Within ML-DFT-r2SCAN, Ni₉Zn₇Nb₆Sr (#38) (remark: without LO-TO splitting) is found to have a top zone-centre optical mode of 303 cm⁻¹.
Co(0001) on top of X2 oxyorthosilicate-structured Y₂SiO₅(001) was studied in ML-r²SCAN+rVV10 with HSE06 band edges, where its n-SBH equals 3.24 eV.
Within ML-DFT-r2SCAN, the Ag₃Co/a-HfO₂ interface (remark: a learned potential made the glass; this method failed a lab check) is found to have an effective metal work function of 4.10 eV.
The point defect Znᵢ in Bi₂Si₂O₇ (#12) was studied in an ML model of the study of a defect (r²SCAN, against HSE06's band edges) (remark: further charges may be stable), where its defect formation enthalpy at mid-gap EF under the growth conditions most favourable to the defect equals 1.14 eV.